Q: What does ML-DFT-r2SCAN give for paired U-on-Te and Te-on-U antisites in U5Pa5Te8 (space group Pmmm) (charge: 0)?
A: The close anti-site pair energy is 2.19 eV.

Task: estimate the ML-DFT-r2SCAN result for paired Rh-on-In and In-on-Rh antisites in RhIn (space group Pnma) (charge: 0).
Answer: close anti-site pair energy 2.24 eV

Task: estimate the ML-DFT-r2SCAN result for paired Te-on-Sn and Sn-on-Te antisites in SnTe3 (space group P2_1/m) (charge: 0).
Answer: close anti-site pair energy 0.50 eV

Q: What does ML-DFT-r2SCAN give for paired Zn-on-Sr and Sr-on-Zn antisites in ordered Ba0.25Sr0.75Zn2 (space group P3m1) (charge: 0)?
A: The close anti-site pair energy is 1.43 eV.

Task: estimate the ML-DFT-r2SCAN result for paired P-on-V and V-on-P antisites in Ti12VCrP10 (space group P4/mbm) (charge: 0).
Answer: close anti-site pair energy 3.21 eV

Task: estimate the ML-DFT-r2SCAN result for paired Au-on-Si and Si-on-Au antisites in HfAuSi (space group Pnma) (charge: 0).
Answer: close anti-site pair energy 1.17 eV

Q: What does ML-DFT-r2SCAN give for La and Mg on each other's sites in La6Mg23 (space group Fm-3m) (charge: 0)?
A: The close anti-site pair energy is 1.37 eV.

Task: estimate the ML-DFT-r2SCAN result for Ge and Hf on each other's sites in Hf6Ge5 (space group Ibam) (charge: 0).
Answer: close anti-site pair energy 4.22 eV

Task: estimate the ML-DFT-r2SCAN result for paired Ba-on-Ra and Ra-on-Ba antisites in Ba4Ra2Pd3Pt3O12 (space group P-1) (charge: 0).
Answer: close anti-site pair energy 0.02 eV

Task: estimate the ML-DFT-r2SCAN result for paired Tl-on-V and V-on-Tl antisites in TlVSe2 (space group P-3m1) (charge: 0).
Answer: close anti-site pair energy 2.13 eV

Q: What does ML-DFT-r2SCAN give for Co and W on each other's sites in Co2W(CN)8 (space group I4/mcm) (charge: 0)?
A: The close anti-site pair energy is 2.85 eV.

Task: estimate the ML-DFT-r2SCAN result for Ge and Ta on each other's sites in CaTa2Ge2 (space group I4/mmm) (charge: 0).
Answer: close anti-site pair energy 3.24 eV

Q: What does ML-DFT-r2SCAN give for Fe and Co on each other's sites in FeCo6Ga3 (space group P21/m) (charge: 0)?
A: The close anti-site pair energy is -0.01 eV.

Q: What does ML-DFT-r2SCAN give for paired Ba-on-Ge and Ge-on-Ba antisites in Ba2Ge3O8 (space group P-3) (charge: 0)?
A: The close anti-site pair energy is 5.44 eV.

Task: estimate the ML-DFT-r2SCAN result for paired As-on-Ag and Ag-on-As antisites in AgAsMg (space group P2_13) (charge: 0).
Answer: close anti-site pair energy 2.17 eV

Task: estimate the ML-DFT-r2SCAN result for Al and B on each other's sites in B3AlAs4 (space group P-43m) (charge: 0).
Answer: close anti-site pair energy 0.92 eV

Task: estimate the ML-DFT-r2SCAN result for paired Ca-on-Ir and Ir-on-Ca antisites in Ca8MoIrPt (space group Cm) (charge: 0).
Answer: close anti-site pair energy 2.31 eV

Q: What does ML-r2SCAN+rVV10 give for paired Te-on-Al and Al-on-Te antisites in Al2GeTe (space group I-42d) (charge: 0)?
A: The close anti-site pair energy is 3.55 eV.

Q: What does ML-DFT-r2SCAN give for Sb and Zr on each other's sites in ZrSb (space group Cmcm) (charge: 0)?
A: The close anti-site pair energy is 4.52 eV.

Q: What does ML-DFT-r2SCAN give for paired Ru-on-Sb and Sb-on-Ru antisites in Ru2ZrSb (space group P6_3/mmc) (charge: 0)?
A: The close anti-site pair energy is 2.12 eV.

Task: estimate the ML-DFT-r2SCAN result for paired La-on-Ta and Ta-on-La antisites in La3TaO7 (space group P-1) (charge: 0).
Answer: close anti-site pair energy 1.83 eV

Q: What does ML-DFT-r2SCAN give for paired O-on-Se and Se-on-O antisites in Pb(SeO3)2 (space group P2_1/c) (charge: 0)?
A: The close anti-site pair energy is 5.26 eV.

Q: What does ML-DFT-r2SCAN give for paired Ge-on-Mn and Mn-on-Ge antisites in Mn2Ge (space group P4_2/mmc) (charge: 0)?
A: The close anti-site pair energy is 1.73 eV.

Task: estimate the ML-DFT-r2SCAN result for paired Ge-on-Cs and Cs-on-Ge antisites in Cs5Ge2TeS6 (space group P-1) (charge: 0).
Answer: close anti-site pair energy 2.30 eV

Task: estimate the ML-DFT-r2SCAN result for paired La-on-Cr and Cr-on-La antisites in La2Cr2O9 (space group P-1) (charge: 0).
Answer: close anti-site pair energy 5.15 eV

Task: estimate the ML-DFT-r2SCAN result for paired Ge-on-Zr and Zr-on-Ge antisites in Sr3ZrSi5Ge2 (space group P6/mmm) (charge: 0).
Answer: close anti-site pair energy 2.63 eV

Q: What does ML-DFT-r2SCAN give for S and Na on each other's sites in NaY(SO4)2 (space group C2/m) (charge: 0)?
A: The close anti-site pair energy is 5.08 eV.

Q: What does ML-DFT-r2SCAN give for paired Ge-on-Ni and Ni-on-Ge antisites in ThNiGe3 (space group Cmmm) (charge: 0)?
A: The close anti-site pair energy is 1.64 eV.

Q: What does ML-DFT-r2SCAN give for paired Ge-on-Hf and Hf-on-Ge antisites in Y4Hf3Ni6Ge7 (space group Pnma) (charge: 0)?
A: The close anti-site pair energy is 2.84 eV.

Q: What does ML-DFT-r2SCAN give for paired Sc-on-Fe and Fe-on-Sc antisites in Hf3ScFe (space group P-1) (charge: 0)?
A: The close anti-site pair energy is 1.45 eV.

Q: What does ML-DFT-r2SCAN give for paired Er-on-Si and Si-on-Er antisites in ErSi2 (space group Cmcm) (charge: 0)?
A: The close anti-site pair energy is 3.34 eV.

Q: What does ML-DFT-r2SCAN give for paired Ge-on-Ru and Ru-on-Ge antisites in RuGe2 (space group I4/mmm) (charge: 0)?
A: The close anti-site pair energy is 3.23 eV.